Learned estimates of DFT results for possibly hypothetical materials

With ML-DFT (r2SCAN), we obtain for monoclinic Au5P4O(201) in No. 12 a work function of 5.31 eV.